| formula | space group | theory | bulk modulus [GPa] |
|---|---|---|---|
| trigonal tin(IV) sulfate | #147 | ML-r2SCAN+rVV10 | 34 |
| orthorhombic ScCdSn | #65 | ML-r2SCAN+rVV10 | 74 |